Estimates, from a fitted model

For each compound: ML-estimated enthalpy of formation [eV/atom]; ML-estimated volume per atom V₀ [Å³/atom]
ThFe12 -0.02, 13.54
PuTe2 -1.22, 28.8
orthorhombic U2MnN3 (Immm, orthorhombic) -1.42, 12.72
Cs2ThF6 (P-62m) -3.82, 20.0
UAu -0.36, 22.2
U1.2Ti1.8O6 -3.48, 12.47
monoclinic U1.68Ti1.32O6 (C2/m, monoclinic) -3.54, 12.72
ThZn6 -0.27, 17.38
Na3Am2Re3O15 -2.32, 13.83
NiPuO3 -2.57, 11.52
PaFeMoO7 -2.50, 14.78
PuS2O6 -2.13, 14.54
Na4ThU2O10 -3.03, 14.45
USi2Os2 -0.60, 16.57
PoSe2 -0.07, 29.0
Np2S5 -1.55, 20.9
CuU3O10 -2.90, 14.58
UHf2S6 -1.76, 22.7
Nb2O9Th2 -3.52, 13.35
Th5Si3 -0.72, 25.9
Cs2RbPuH6 -0.41, 22.0
U2Pb2WO11 -2.52, 15.13
Cs2KPuCl6 -2.38, 35.5
Ga2.8Th0.2Fe5O12 -1.96, 10.67